Estimates, from a fitted model

Product: Bi2TeOs
ML-estimated lattice thermal conductivity: 1.4 W/(m K)